Estimated by a model fitted to DFT

ML-predicted r²SCAN+rVV10 gives TbNiSb(110) deposited on MgSe₂(110) an interfacial work of separation of 1.84 J m-2.